Surrogate-model predictions

Pb(001) coating on NiSi$_{2}$(111) by ML-predicted r²SCAN+rVV10 (remark: this method has passed no lab check, and failed one on pairs that react) -> ideal work of separation 1.27 J m-2